crystal; symmetry; case; method; remark; formation energy at the VBM for charge state 0 [eV]
GaN; #186; Ga-site Ca, in the growth that favours it most; ML-r2SCAN with HSE06 band edges; further charges may be stable; 3.22
ZrSe3; P21/m; Br on Se's site, in the growth that favours it most; ML-r2SCAN+rVV10 with HSE06 band edges; further charges may be stable; 1.09
As3CuN6; #148; N-site O, in the growth that favours it most; ML-r2SCAN with HSE06 band edges; further charges may be stable; 1.22
HgMg3S4; #215; S on the Hg site, in the growth that favours it most; ML-r2SCAN with HSE06 band edges; further charges may be stable; 2.25
Ga2GeMgN4; #121; Ga-site Si, in the growth that favours it most; ML-r2SCAN with HSE06 band edges; further charges may be stable; 1.68
BiInO3; #185; O-site N, in the growth that favours it most; ML-r2SCAN with HSE06 band edges; further charges may be stable; 3.33
CdO6P2; #12; P on the Cd site, in the growth that favours it most; ML-r2SCAN with HSE06 band edges; further charges may be stable; 4.06
BaGeO3; P212121; K on Ba's site, in the growth that favours it most; ML-r2SCAN with HSE06 band edges; further charges may be stable; 1.80
Ba2S3Sr; #71; vacancy on the S sublattice, in the growth that favours it most; ML-r2SCAN+rVV10 with HSE06 band edges; further charges may be stable; 0.74
FrTcO4; I41/a; F on O's site, in the growth that favours it most; ML-r2SCAN with HSE06 band edges; further charges may be stable; 1.17
Mg3P2; Ia-3; C on P's site, in the growth that favours it most; ML-r2SCAN with HSE06 band edges; further charges may be stable; 2.27
Be4GeSe4Si; #160; Be on the Si site, in the growth that favours it most; ML-r2SCAN with HSE06 band edges; further charges may be stable; 1.49
C3Sc4; #220; C-site N, in the growth that favours it most; ML-r2SCAN with HSE06 band edges; further charges may be stable; 1.35
CsDySiS4; P212121; Si vacancy, in the growth that favours it most; ML-r2SCAN with HSE06 band edges; further charges may be stable; 1.88
Cr3Na3S8Ti; #166; vacancy on the S sublattice, in the growth that favours it most; ML-r2SCAN with HSE06 band edges; further charges may be stable; 1.70
Be3Se4Zn; #215; Be-site Li, in the growth that favours it most; ML-r2SCAN with HSE06 band edges; further charges may be stable; 1.19
Se2Si; #14; vacancy on the Se sublattice, in the growth that favours it most; ML-r2SCAN+rVV10 with HSE06 band edges; further charges may be stable; 1.21
Ba2GaTe5Y; #36; Ga-site Fe, in the growth that favours it most; ML-r2SCAN+rVV10 with HSE06 band edges; further charges may be stable; 0.32
B2GaN3; #9; B interstitial, in the growth that favours it most; ML-r2SCAN with HSE06 band edges; further charges may be stable; 8.14
O6Sc3Y; #148; O interstitial, in the growth that favours it most; ML-r2SCAN with HSE06 band edges; further charges may be stable; 2.21
CaGe2MgO6; #15; Mg on the Ca site, in the growth that favours it most; ML-r2SCAN with HSE06 band edges; further charges may be stable; 0.33
BFO3SrZn; #174; O on the F site, in the growth that favours it most; ML-r2SCAN with HSE06 band edges; further charges may be stable; 1.16
CaO6Pt3; #65; O-site N, in the growth that favours it most; ML-r2SCAN with HSE06 band edges; further charges may be stable; 2.38
CeCsS3Zn; #63; vacancy on the Zn sublattice, in the growth that favours it most; ML-r2SCAN+rVV10 with HSE06 band edges; further charges may be stable; 1.33